YNb4S8 [P6_3/mmc, No. 194]; ML-HSE06; estimated band gap 0.00 eV
TiMoH2S2 [Pmc2_1, No. 26]; ML-HSE06; estimated band gap 0.30 eV
Rb3VOSe3 [P1]; ML-HSE06; estimated band gap 2.51 eV
K2U3CoCu3O17 [I-4, No. 82]; ML-HSE06; estimated band gap 1.78 eV
LiCu2SbS4 [I-4]; ML-HSE06+D3; estimated band gap 1.33 eV
Cd(SH)Cl [Pmn2_1, No. 31]; ML-HSE06; estimated band gap 3.25 eV
MnAl2AsP [R-3, No. 148]; ML-HSE06; estimated band gap 0.74 eV
Ca5Se4O [Immm]; ML-HSE06; estimated band gap 3.06 eV
Rb2TlGa9O15 [P2_12_12_1, No. 19]; ML-DD-r2SCANH with spin-orbit coupling; estimated band gap 5.71 eV
BaBeTlSbCl8 [R3c, No. 161]; ML-HSE06; estimated band gap 4.57 eV
Rb2TlMnCl6 [P-1, No. 2]; ML-HSE06; estimated band gap 0.85 eV
AgMgVS4 [I-4, No. 82]; ML-HSE06; estimated band gap 1.93 eV
YScO2Te [P2_1/m, No. 11]; ML-HSE06; estimated band gap 2.17 eV
BaAgAlF6 [P312, No. 149]; ML-HSE06; estimated band gap 5.18 eV
SrLaPO5 [P3_1, No. 144]; ML-DD-RSH-CAM with spin-orbit coupling; estimated band gap 8.45 eV
Ca3PdP [P2_1/c, No. 14]; ML-HSE06; estimated band gap 0.00 eV
La4YON4 [C2/m, No. 12]; ML-HSE06; estimated band gap 0.00 eV
NaLaS2 [R-3m, No. 166]; ML-HSE06; estimated band gap 3.35 eV
La3Zn2Si2 [Immm, No. 71]; ML-HSE06; estimated band gap 0.00 eV
CaYBiSe4 [P2/m, No. 10]; ML-HSE06; estimated band gap 1.95 eV
GeO [Pmn2_1, No. 31]; ML-HSE06; estimated band gap 2.41 eV
Pd2CuAu [P4/mmm, No. 123]; ML-HSE06; estimated band gap 0.00 eV
B13C3N12 [P-6]; ML-HSE06; estimated band gap 1.19 eV
NaLuTe2 [I2_13, No. 199]; ML-HSE06; estimated band gap 2.10 eV
Cd2P2O6 [P2/c, No. 13]; ML-GW (G₀W₀@r2SCAN); estimated band gap 5.74 eV
K3Cu2Cl6 [Immm, No. 71]; ML-HSE06; estimated band gap 0.00 eV
LiCrW2O8 [C2/c]; ML-HSE06; estimated band gap 3.83 eV
Na2BaTi2O6 [P2_1, No. 4]; ML-HSE06; estimated band gap 4.52 eV
PbMg18Hg17S36 [C2, No. 5]; ML-HSEsol; estimated band gap 1.65 eV
Rb7NaSi4Ag8Te16 [Cmm2, No. 35]; ML-G0W0 with spin-orbit coupling; estimated band gap 1.71 eV
C14H16N14Au [C2/m]; ML-HSE06; estimated band gap 2.58 eV
K2GdNiO4 [P2/m, No. 10]; ML-HSE06; estimated band gap 1.63 eV